Output of a DFT surrogate for possibly hypothetical materials (not calculations).

Cr₂Rh [#164] / ML-r2SCAN / plasma frequency: 3.20 eV
Y₂Mo₃Si₄ [#14] / ML-r2SCAN / plasma frequency: 1.62 eV
Dy₂Tm₂Al₃Zn₃Cu₄ [#12] / ML-r2SCAN / plasma frequency: 3.71 eV
Ta₃NbPt [#11] / ML-r2SCAN / plasma frequency: 3.80 eV
NbCu2Te4Pd2 [P4mm] / ML-r2SCAN / plasma frequency: 2.64 eV
SrMg₆Ga₂ [#123] / ML-r2SCAN / plasma frequency: 5.46 eV
VMn₂FeC [#123] / ML-r2SCAN / plasma frequency: 3.12 eV
Co₂Bi₃ [#12] / ML-r2SCAN / plasma frequency: 2.84 eV
CaY₂Sc₂GeO [#81] / ML-r2SCAN / plasma frequency: 1.72 eV
Sc2TiN [Immm] / ML-r2SCAN / plasma frequency: 2.86 eV
YMgPt [#189] / ML-r2SCAN / plasma frequency: 3.52 eV
CaYPt₄SO₁₂ [#163] / ML-r2SCAN / plasma frequency: 1.22 eV
SrZn [#194] / ML-r2SCAN+rVV10 / plasma frequency: 3.67 eV
SrAu₂ [#141] / ML-r2SCAN / plasma frequency: 4.30 eV
La₉CrAg₃N₂ [#164] / ML-r2SCAN / plasma frequency: 2.16 eV
LaY₁₅Sc₄ [#123] / ML-r2SCAN / plasma frequency: 1.93 eV